# Properties predicted by machine learning

Task: estimate the ML-r²SCAN+rVV10 with HSE06 band edges result for 1L BiOBr on a Ti2CCl2 electrode (remark: this method failed a lab check).
Answer: n-type barrier height -0.09 eV